Task: estimate the ML-r²SCAN+rVV10 result for Ta17.4Ca14.8Pb4.8O63 glass (remark: a learned potential made the glass).
Answer: density 6.56 g/cm³

Q: What does ML-r²SCAN+rVV10 with HSE06 band edges give for an antimony dopant on a tellurium site (Sb_Te) in In2Te5 [C2/m, no. 12] (remark: further charges may be stable)?
A: The transition level above valence band (0/-1) is 0.49 eV.

Q: What does ML-r²SCAN+rVV10 give for BL Nb3Br8 (remark: this method failed a lab check)?
A: The work of separation is 0.235 J/m².

Q: What does ML-HSE06+D3 give for Au2O3 [P2_1/c, no. 14]?
A: The formation energy is -0.08 eV/atom.

Task: estimate the ML-DFT-r2SCAN result for Ti5IrRh4 [P4/mmm, no. 123].
Answer: predicted band gap 0.00 eV

Q: What does ML-DFT-r2SCAN give for a (010)-oriented surface of Ni2Se [C2/c, no. 15]?
A: The surface energy is 0.50 J/m2.

Task: estimate the ML-r²SCAN+rVV10 result for CsSb2Cl7 [P-1, no. 2].
Answer: hole mass 4.7 m_e

Q: What does ML-r²SCAN+D4 give for Li3Bi4As2PSe8 [C2/m, no. 12]?
A: The bulk modulus is 34.9 GPa.